Surrogate-model predictions for real and hypothetical materials (not calculations):

Formula, Space group, Case, Functional, Energy required to interchange two atoms on nearby lattice sites [eV]
KCuPbF7, #15, "interchange of one Cu atom and one K atom, charge: 0", ML-r²SCAN, 1.7
Ti3MgC2, P63/mmc, "Mg and Ti on each other's sites, charge: 0", ML-r²SCAN, 2.3
W3Te4, R-3, "W and Te on each other's sites, charge: 0", ML-r²SCAN, 5.3
HgSn2MgSbAs3, #166, "interchange of one As atom and one Sb atom, charge: 0", ML-r2SCAN+rVV10, -0.1
Fe2Sr2O5, #62, "interchange of one Sr atom and one Fe atom, charge: 0", ML-r2SCAN+U, 3.1
scandium chromate, #15, "interchange of one Cr atom and one Sc atom, charge: 0", ML-r²SCAN, 3.5
InCoLaO5, #148, "interchange of one Co atom and one In atom, charge: 0", ML-r2SCAN+U, 1.0
Li2CdSi, R3m, "Cd and Si on each other's sites, charge: 0", ML-r²SCAN, 0.7
Zr3KN4, #166, "interchange of one Zr atom and one K atom, charge: 0", ML-r²SCAN, 3.7
PbPd4Sb3, #44, "interchange of one Pb atom and one Pd atom, charge: 0", ML-r²SCAN, 1.6
LiNbO3-type magnesium metastannate, -, "interchange of one Sn atom and one Mg atom, charge: 0", ML-r²SCAN, 1.0
Zn5Ag3, #65, "interchange of one Zn atom and one Ag atom, charge: 0", ML-r²SCAN, 0.0
CaFe2O4-type Gd2BaO4, -, "interchange of one Gd atom and one Ba atom, charge: 0", ML-r2SCAN+U, 1.8
HfAg2Te3, #12, "interchange of one Ag atom and one Hf atom, charge: 0", ML-r²SCAN, 1.7
Sr5P2PbSe2O9, #82, "interchange of one Se atom and one Sr atom, charge: 0", ML-r²SCAN, 5.1
CaPd2In2, P4/nmm, "Ca and Pd on each other's sites, charge: 0", ML-r²SCAN, 1.7
CrV2C, #149, "interchange of one C atom and one Cr atom, charge: 0", ML-r²SCAN, 5.6
InY6Te5, #12, "interchange of one Te atom and one In atom, charge: 0", ML-r²SCAN, 0.7
Hf2SeS2, Immm, "Hf and Se on each other's sites, charge: 0", ML-r²SCAN, 6.3
AuHgCu2Se4, #121, "interchange of one Cu atom and one Hg atom, charge: 0", ML-r²SCAN, 0.1
YRhO3, Pnma, "Rh and Y on each other's sites, charge: 0", ML-r2SCAN+U, 3.0
TcAgTeO6, #18, "interchange of one Ag atom and one Te atom, charge: 0", ML-r2SCAN+U+rVV10, 1.7
Sn2Pd8S, #71, "interchange of one Pd atom and one Sn atom, charge: 0", ML-r²SCAN, 1.8
NiAlHf, #139, "interchange of one Al atom and one Ni atom, charge: 0", ML-r²SCAN, 1.4